Surrogate-model predictions

* cassiterite (SnO2), Si_O substitutional defect directly beside a single Sn vacancy: ML-predicted HSE06 binding energy evaluated at the valence band's top 5.95 eV
* 3C-SiC, nearest-neighbor pair of a Mn atom at an interstitial site and a V_C vacancy: ML-estimated HSE06 binding energy evaluated at the conduction band's bottom 2.73 eV
* monoclinic HfO2, Be on Hf's site next to Nb on Hf's site: ML-predicted HSE06 charge-conserving binding energy for Be_Hf(0) + Nb_Hf(+1) → Be_Hf–Nb_Hf(+1) 0.37 eV
* bixbyite In2O3 (Ia-3), N_O-Cr_i pair: ML-HSE06 reaction energy gain for N_O(+3) + Cr_i(+3) → N_O–Cr_i(+6) -2.2 eV
* zinc-blende GaP (F-43m), magnesium substituting for gallium beside potassium on the gallium site: surrogate HSE06 binding energy (positive if they attract) (K_Ga(0) + Mg_Ga(-1) → K_Ga–Mg_Ga(-1)) 0.3 eV
* MgO (Fm-3m), Cd_Mg-F_i pair: surrogate HSE06 binding energy of the 0 complex 0.47 eV
* HfZrO4 (Pc), Li on Hf's site next to N on O's site, an ordered alloy: ML-predicted HSE06 binding energy (positive if they attract) (Li_Hf(-1) + N_O(+2) → Li_Hf–N_O(+1)) 3.87 eV
* hafnon, HfSiO4, Cu-on-Hf substitution next to Ge substituting for Si: ML-HSE06 pair binding energy (Cu_Hf(-2) + Ge_Si(0) → Cu_Hf–Ge_Si(-2)) 0.26 eV
* silicon, N_Si-Pd_Si pair: surrogate HSE06 binding energy for all-neutral constituents 1.55 eV
* monoclinic ZrO2, complex of F replacing an O atom and W substituting for Zr: estimated HSE06 Fermi-level-dependent binding energy at the host's own trapped hole's level -0.38 eV
* wurtzite GaN (P63mc), Fe on Ga's site next to Mn on Ga's site: estimated HSE06 energy lowering upon pairing, Fe_Ga(0) + Mn_Ga(0) → Fe_Ga–Mn_Ga(0) 0.22 eV
* cubic CdTe, Ag on Cd's site next to Na on Cd's site: ML-predicted HSE06 binding energy (positive if they attract) (Ag_Cd(0) + Na_Cd(-1) + h⁺ → Ag_Cd–Na_Cd(0)) 0.17 eV
* zinc-blende ZnS, complex of an As_S substitution and a B atom occupying a Zn site: ML-predicted HSE06 Fermi-level-dependent binding energy at mid-gap 1.14 eV
* zinc-blende GaAs, Se_As substitution next to Si replacing an As atom: surrogate HSE06 charge-conserving binding energy for Se_As(+1) + Si_As(-1) → Se_As–Si_As(0) 0.28 eV
* In0.5Ga0.5As, with In and Ga in alternate (001) planes (the real alloy is mostly random), tellurium substituting for arsenic next to a Cu_i interstitial: ML-estimated HSE06 energy lowering upon pairing, Te_As(+1) + Cu_i(+1) → Te_As–Cu_i(+2) -0.31 eV
* diamond, single Be interstitial in the first coordination shell of one In atom in place of a host C atom: ML-HSE06 reaction energy gain for In_C(-1) + Be_i(+1) → In_C–Be_i(0) 1.85 eV